Compound; Symmetry; Case; Method; Hybrid-DFT (HSE06) adsorption energy for *H [eV]
Ca3Al2O6; R-3c; (01-12) surface plane; an ML model of the study of adsorption in HSE06 (starting from r2SCAN's structures); 0.2